Within ML-DFT (r2SCAN), trigonal ZnSb (zinc monoantimonide) (space group P-3m1) is found to have an elastic constant (C12) of 41 GPa. Within ML-r2SCAN with HSE06's shift, a-Zn0.5Sn0.33Ga0.17O1.415 (remark: a learned potential made the glass; this method failed a lab check) is found to have a refractive index at 633 nm of 2.037. tetragonal ClF6K3Re (space group P4/mbm) was studied in ML-r2SCAN shifted to the HSE06 gap, where its refractive index at 589 nm (along c) equals 1.53. monoclinic BiGa3O6 (space group Cm) (evaluated at temperature T = 300 K) was studied in ML-DFT (r2SCAN), where its frequency below which heat is carried (90%) equals 245 cm-1.